Estimates, from a fitted model

compound | ML-estimated Young's modulus E [GPa]
Er0.6603Pr0.0067Yb0.667Lu0.667Si2O7, 193
TiHf4C0.5Zr0.5N4, 373
intermetallic PtTlRh2, 168
neodymium cadmium germanide (Nd2CdGe2), 114
niobium titanium carbide (Nb0.85Ti0.15C), 502
Al4Ga3Sn2BiO16, 197
zirconium nickel germanide (Zr1.36Ni2Ge1.64), 218
Ga0.75Ge0.25, 78
Mg2.99Y0.01Sb1.25Bi0.75, 37.9
Sc2AlAg3Te3S3, 56
SiYb, 114
Pd0.9Pt0.1, 146
intermetallic Sr2V, 20.6
potassium dysprosium mercury selenide (KDyHgSe3), 43.3
Nb2C, 287
tungsten gallium carbide (W3GaC), 320
cerium boride (Ce2B5), 238
intermetallic Mo3Ru [Cmcm, no. 63], 299
tantalum chromium carbide (Ta0.9Cr0.1C), 498